Rough figures, taken from calculations and perturbed at random

rutile TiO2, substitutional Nb on the Ti site and Ga at a site normally held by Ti side by side / approximate HSE06 (remark: sensitive to the host's soft mode) / binding energy (positive if they attract) (Fermi level at the host's own trapped electron's level) 0.1 eV
monoclinic HfO2 (space group P21/c), single C atom replacing O adjacent to H at an interstitial site / approximate HSE06 / fixed-charge binding energy for C_O(-2) + H_i(-1) → C_O–H_i(-3) -0.17 eV
α-quartz SiO2, nearest-neighbor pair of a H atom at an interstitial site and a vacancy on the Si site / approximate HSE06 / binding energy of the +1 complex 1.97 eV
rutile SnO2, N occupying one O site in the first coordination shell of In substituting for Sn / approximate HSE06 / binding energy (positive if they attract) (In_Sn(-1) + N_O(0) → In_Sn–N_O(-1)) -0.02 eV
wurtzite ZnO, Ag on Zn's site next to Cl on O's site / approximate HSE06 / energy lowering upon pairing, Ag_Zn(0) + Cl_O(+1) → Ag_Zn–Cl_O(+1) 0.23 eV
bixbyite In2O3 (space group Ia-3), Hf on In's site next to interstitial H / approximate HSE06 / charge-neutral pair binding energy -0.19 eV
4H-SiC, B on Si's site next to interstitial C / approximate HSE06 / stabilization energy of the pair in B_Si(-1) + C_i(0) → B_Si–C_i(-1) 1.75 eV
α-Al2O3 (space group R-3c), C_Al-Ti_Al complex / approximate HSE06 (remark: C_Al–Ti_Al(0) has rearranged away from the named sites) / neutral binding energy 1.23 eV
zircon-type ZrSiO4, F substituting for O paired with P at a Si site / approximate HSE06 (remark: the host may rearrange around F_O(-1)) / binding energy of the pair in charge state 0 2.03 eV
SiGe, ordered as zinc blende (the real alloy is random), Sn at a site normally held by Ge as a nearest neighbour of P substituting for Si / approximate HSE06 (remark: P_Si–Sn_Ge(+1) can rearrange into a lower defect; P_Si(+1) can rearrange into a lower defect; Sn_Ge(0) can rearrange into a lower defect) / energy lowering upon pairing, P_Si(+1) + Sn_Ge(0) → P_Si–Sn_Ge(+1) 0.34 eV
rock-salt MgO, single H interstitial paired with H at an interstitial site at nearest-neighbour distance / approximate HSE06 / binding energy of the +2 complex -0.51 eV
monoclinic ZrO2, complex of the N-on-O substitution and substitutional Ge on the Zr site at nearest-neighbour separation / approximate HSE06 / association energy for Ge_Zr(0) + N_O(+4) → Ge_Zr–N_O(+4) 1.62 eV
tetragonal SrTiO3, Mg atom occupying a Ti site paired with substitutional Sc on the Ti sublattice / approximate HSE06 (remark: sensitive to the host's soft mode; the perfect host can distort, which the reference lacks; Mg_Ti–Sc_Ti(0) has rearranged away from the named sites; the host may rearrange around Mg_Ti–Sc_Ti(0); the host may rearrange around Mg_Ti(0)) / binding energy of the pair in charge state 0 0.19 eV
wurtzite GaN, one C atom in place of a host N atom and one B atom in place of a host Ga atom on neighbouring sites / approximate HSE06 / charge-neutral pair binding energy 0.57 eV
zinc-blende GaAs (space group F-43m), In on Ga's site next to a vacancy of As / approximate HSE06 (remark: v_As can rearrange into a lower defect) / binding energy of the neutral pair 0.9 eV
HfZrO4 (space group Pc), complex of the Sr-on-Hf substitution and the N-on-O substitution at nearest-neighbour separation, an ordered alloy / approximate HSE06 / association energy for N_O(+2) + Sr_Hf(-2) → N_O–Sr_Hf(0) 1.23 eV
HfSiO4 (space group I41/amd), P on the Si site paired with P replacing a Si atom / approximate HSE06 (remark: some electrons of P_Si–P_Si(-4) may be the host's own; P_Si–P_Si(-4) may not be converged; some electrons of P_Si(-3) may be the host's own) / binding energy of the pair in charge state -4 -0.4 eV
InGaZnO4 (space group P2/m), vacant In site next to a single Mg atom replacing Zn, an ordered alloy / approximate HSE06 (remark: Mg_Zn–v_In(-3) can rearrange into a lower defect; Mg_Zn–v_In can rearrange into a lower defect) / energy released by the reaction Mg_Zn(0) + v_In(-3) → Mg_Zn–v_In(-3) 0.23 eV
beta-Ga2O3 (space group C2/m), Ge_Ga-Zn_Ga complex / approximate HSE06 / binding energy (positive if they attract) (Fermi level at mid-gap) 0.09 eV
orthorhombic Si2N2O, nitrogen vacancy beside a B_Si substitution / approximate HSE06 (remark: B_Si–v_N(+2) can rearrange into a lower defect; B_Si–v_N can rearrange into a lower defect; v_N can rearrange into a lower defect) / binding energy (attraction positive) for B_Si(+1) + v_N(+1) → B_Si–v_N(+2) 3.16 eV
diamond cubic Si, C at a site normally held by Si adjacent to a single Na interstitial / approximate HSE06 / complex binding energy for total charge +1 -0.43 eV
rhombohedral perovskite LaAlO3, nearest-neighbor pair of an O vacancy and a vacancy on the O site / approximate HSE06 / binding energy of the neutral pair 0.49 eV
diamond, C atom at an interstitial site beside substitutional Sn on the C sublattice / approximate HSE06 (remark: Sn_C–C_i(-2) may not be converged) / binding energy (positive if they attract) (Fermi level at the conduction band's bottom) 3.59 eV
rutile GeO2 (space group P42/mnm), one H atom in an interstitial position immediately neighbouring a single F atom replacing O / approximate HSE06 / binding energy of the +2 complex -0.49 eV